Ti₂Bi (I4/m) was studied in ML-r2SCAN, quasi-harmonic to first order, where its mean linear thermal expansion at 300 K by r2SCAN equals 11.1 10⁻⁶/K.

TiSn₃Pb₁₂O₂₀ (C2/c) was studied in ML-r2SCAN, quasi-harmonic to first order, where its mean linear thermal expansion at 300 K by r2SCAN equals 10.0 10⁻⁶/K.